Surrogate-model predictions for materials that may not exist (not first-principles results)

| Compound | Theory | Remark | Effective work function [eV] |
|---|---|---|---|
| InW electrode on amorphous HfO2 | ML-r²SCAN | a learned potential made the glass; this method failed a lab check | 4.00 |
| largely disordered Ti3Mg electrode on amorphous Al2O3 | ML-r²SCAN | a learned potential made the glass; this method failed a lab check | 3.49 |
| crystalline RuW electrode on amorphous Al2O3 | ML-r²SCAN | a learned potential made the glass; this method failed a lab check | 4.51 |
| MgZr electrode on amorphous ZrO2 | ML-r²SCAN | a learned potential made the glass; this method failed a lab check | 3.57 |
| MoSi electrode on amorphous ZrO2 | ML-r²SCAN | a learned potential made the glass; this method failed a lab check | 4.10 |
| largely disordered Be3Tc electrode on amorphous Al2O3 | ML-r²SCAN | a learned potential made the glass; this method failed a lab check | 4.03 |
| Co3Pt electrode on amorphous SiO2 | ML-r²SCAN | a learned potential made the glass; this method failed a lab check | 4.50 |
| MoAl electrode on amorphous ZrO2 | ML-r²SCAN | a learned potential made the glass; this method failed a lab check | 3.77 |
| Sc3Sn electrode on amorphous SiO2 | ML-r²SCAN | a learned potential made the glass; this method failed a lab check | 3.52 |
| HfSr electrode on amorphous Al2O3, with 4.5 O/nm² at the interface | ML-r²SCAN | a learned potential made the glass; this method failed a lab check | 3.13 |
| Ti electrode on amorphous ZrO2 | ML-r²SCAN | a learned potential made the glass; this method failed a lab check | 3.73 |
| HfSi electrode on amorphous SiO2 | ML-r²SCAN | a learned potential made the glass; this method failed a lab check | 3.87 |
| MgV electrode on amorphous Al2O3 | ML-r²SCAN | a learned potential made the glass; this method failed a lab check | 3.41 |
| Pd3Fe on amorphous Al2O3 | ML-r²SCAN | a learned potential made the glass; this method failed a lab check | 4.91 |
| Ba3Sc electrode on amorphous HfSiO4, with 7 O/nm² at the interface | ML-r²SCAN | a learned potential made the glass; this method failed a lab check | 3.57 |
| Pd3Hf electrode on amorphous Al2O3 | ML-r²SCAN | a learned potential made the glass; this method failed a lab check | 4.43 |
| Ta3Co on amorphous ZrO2 with 7 O/nm² between them | ML-r²SCAN | a learned potential made the glass; this method failed a lab check | 4.00 |
| Ru3Co electrode on amorphous ZrO2, with 7 O/nm² at the interface | ML-r²SCAN | a learned potential made the glass; this method failed a lab check | 5.31 |
| crystalline Mo3Ru electrode on amorphous Al2O3 | ML-r²SCAN | a learned potential made the glass; this method failed a lab check | 4.35 |
| TaAg3 electrode on amorphous HfO2 | ML-r²SCAN | a learned potential made the glass; this method failed a lab check | 3.92 |
| ReZr on amorphous ZrO2 | ML-r²SCAN | a learned potential made the glass; this method failed a lab check | 3.71 |
| Ni3Ti electrode on amorphous Al2O3 | ML-r²SCAN | a learned potential made the glass; this method failed a lab check | 4.22 |
| BiGa electrode on amorphous HfO2, with 2 O/nm² at the interface | ML-r²SCAN | a learned potential made the glass; this method failed a lab check | 4.43 |
| crystalline Ta3Zr electrode on amorphous Al2O3, with 4.5 O/nm² at the interface | ML-r²SCAN | a learned potential made the glass; this method failed a lab check | 3.87 |
| HfMn electrode on amorphous Al2O3, with 2 O/nm² at the interface | ML-r²SCAN | a learned potential made the glass; this method failed a lab check | 3.64 |
| Hf3Sr on amorphous Al2O3 | ML-r²SCAN | a learned potential made the glass; this method failed a lab check | 3.24 |
| W3Sr electrode on amorphous SiO2 | ML-r²SCAN | a learned potential made the glass; this method failed a lab check | 2.97 |
| V3Hf electrode on amorphous ZrO2 | ML-r²SCAN | a learned potential made the glass; this method failed a lab check | 3.79 |
| largely disordered BaPt on amorphous HfSiO4 with 7 O/nm² between them | ML-r²SCAN | a learned potential made the glass; this method failed a lab check | 3.92 |
| Lu3Pd electrode on amorphous Al2O3 | ML-r²SCAN | a learned potential made the glass; this method failed a lab check | 3.39 |
| WV on amorphous SiO2 | ML-r²SCAN | a learned potential made the glass; this method failed a lab check | 4.04 |
| crystalline Ta3AlN4 electrode on amorphous ZrO2 | ML-r²SCAN | a learned potential made the glass; this method failed a lab check | 3.93 |